Surrogate-model predictions

{"compound": "monoclinic ZrO2", "system": "F on O's site next to O on Zr's site", "method": "ML-predicted HSE06", "binding energy (positive if they attract) (F_O(+1) + O_Zr(-3) → F_O–O_Zr(-2)) [eV]": 1.41}
{"compound": "silicon", "system": "O replacing a Si atom paired with Pd replacing a Si atom", "method": "ML-predicted HSE06", "pair binding energy (O_Si(+1) + Pd_Si(+1) → O_Si–Pd_Si(+2)) [eV]": 1.55}
{"compound": "monoclinic HfO2", "space_group": "P21/c", "system": "N interstitial directly beside Ba substituting for Hf", "method": "ML-HSE06", "complex binding energy with E_F at mid-gap [eV]": 0.84}
{"compound": "wurtzite GaN", "system": "Se_N-Y_Ga complex", "method": "ML-estimated HSE06", "binding energy evaluated at mid-gap [eV]": -0.18}
{"compound": "α-Al2O3", "system": "interstitial F atom and a single Sn atom replacing Al on neighbouring sites", "method": "surrogate HSE06", "binding energy (positive if they attract) (Fermi level at the valence band's top) [eV]": -0.3}
{"compound": "α-quartz SiO2", "system": "vacancy on the O sublattice and one Fe atom in an interstitial position side by side", "method": "ML-HSE06", "binding energy (positive if they attract) (v_O(0) + Fe_i(-1) → v_O–Fe_i(-1)) [eV]": 1.2}
{"compound": "4H-SiC", "system": "Ba in place of one C atom next to a Ge_C substitution", "method": "ML-HSE06", "binding energy (positive if they attract) (between neutral defects) [eV]": 0.59}
{"compound": "β-Ga2O3", "system": "one Al atom in place of a host Ga atom adjacent to a single Mn interstitial", "method": "surrogate HSE06", "binding energy with the Fermi level at the conduction band's bottom [eV]": -0.01}